tetragonal TiMoPt2 (space group P4/mmm) / ML-r2SCAN / unscreened plasma frequency: 5.57 eV